Approximate values: calculated results with some random noise added.

For interstitial In diffusion in LiTaO3 (lithium tantalate) (R3c, rhombohedral, triply positive), the upper bound on the 3D migration barrier at the approximate r²SCAN level of theory is about 4.5 eV.
If approximate r²SCAN is used for interstitial Ru diffusion in SiC (silicon carbide) (P6_3mc, 4H, doubly positive), the resulting upper bound on the 3D migration barrier is about 4.48 eV.
The approximate r²SCAN value of the upper-bound migration barrier for 2D percolation within the (0 1 0) plane for Si migration by the interstitial mechanism in HfO2 (Pca21, polar orthorhombic, charge 0) is 1.54 eV.
Property: upper bound on the 3D migration barrier; system: interstitial Pd diffusion in ZnO (zinc oxide) (P6_3mc, wurtzite, singly positive, unpaired electrons: 1); approximate r²SCAN value: 0.28 eV.
Approximate r²SCAN puts the upper bound on the 3D migration barrier for interstitial La diffusion in Ga2O3 (gallium oxide) (C2/m, β-phase, triply positive) (remark: r2SCAN's barrier changed by +0.32 eV from the smaller supercell to the larger, so it may not be converged in the cell's size; In r2SCAN a form with the displaced host atom further from the guest, or the host further rearranged, lies up to 0.8 eV below the lowest compact form; The r2SCAN search in 90 sites also met a path whose top is at only about 1.1 eV) at 2.5 eV.
The upper bound on the 3D migration barrier for diffusion of Al-site Be via Al vacancies in AlN (aluminum nitride) (P6_3mc, wurtzite, net charge -4) (remark: The guest and the vacancy have formal charges of one sign, so they may repel, and be kept together only by the definition), according to approximate r²SCAN, is 2.50 eV.
Approximate r²SCAN puts the upper bound on the 3D migration barrier for interstitial Ga diffusion in La2O3 (lanthanum oxide) (P-3m1, hexagonal, triply positive) (remark: The lowest form's or the saddle's largest moves, in the smaller cell and then in HSE06, add up to over 0.8 Å, so HSE06's value is less sure) at about 2.93 eV.
Property: upper bound on the 3D migration barrier; system: interstitial Hf diffusion in La2O3 (lanthanum oxide) (P-3m1, hexagonal, net charge +4); approximate r²SCAN value: about 2.78 eV.
The approximate r²SCAN value of the upper bound on the 3D migration barrier for N migration by the interstitial mechanism in HfZrO4 (Pc, ordered ferroelectric, charge -3) is 2.10 eV.
The upper bound on the 3D migration barrier obtained with approximate r²SCAN for interstitial Ge diffusion in GaN (gallium nitride) (P6_3mc, wurtzite, net charge +4) (remark: In r2SCAN a form with the displaced host atom further from the guest, or the host further rearranged, lies up to 0.5 eV below the lowest compact form) is about 1.45 eV.
Q: What is the approximate r²SCAN upper bound on the 3D migration barrier for Ru migration by the interstitial mechanism in GeO2 (P3121, α-quartz, charge +1, unpaired electrons: 3)? A: about 0.9 eV.
Based on approximate r²SCAN, the upper bound on the 3D migration barrier for interstitial F diffusion in InGaZnO4 (IGZO) (P2/m, ordered crystalline, singly negative) is estimated at about 2.47 eV.
Approximate r²SCAN | vanadium migration by the interstitial mechanism in ZnO (P63mc, wurtzite, charge +2, unpaired electrons: 3) (remark: In r2SCAN a form with the displaced host atom further from the guest, or the host further rearranged, lies up to 0.2 eV below the lowest compact form; At the lowest form or the saddle a carrier is only weakly bound, and spreads over much of the supercell) | upper bound on the 3D migration barrier | 1.31 eV
For interstitial Li diffusion in InGaAs2 (P-4m2, ordered zinc-blende, singly positive), the upper bound on the 3D migration barrier at the approximate r²SCAN level of theory is about 0.62 eV.
According to approximate r²SCAN, the upper bound on the 3D migration barrier for interstitial Mo diffusion in GaN (gallium nitride) (P6_3mc, wurtzite, doubly positive, unpaired electrons: 2) equals about 1.21 eV.
If you need the upper bound on the 3D migration barrier for interstitial La diffusion in HfO2 (hafnium oxide) (Pca2_1, polar orthorhombic, triply positive) (remark: In r2SCAN a form with the displaced host atom further from the guest, or the host further rearranged, lies up to 0.3 eV below the lowest compact form; The r2SCAN search in 96 sites also met a path whose top is at only about 2.9 eV), approximate r²SCAN gives 4.04 eV.
The approximate r²SCAN value of the upper bound on the 3D migration barrier for Fe migration by the interstitial mechanism in ZnO (P63mc, wurtzite, charge +2, unpaired electrons: 4) is about 0.61 eV.
Result for interstitial N diffusion in WS2 (tungsten disulfide) (P6_3/mmc, bulk 2H, singly negative), approximate r²SCAN level, upper bound on the 3D migration barrier: 3.25 eV.
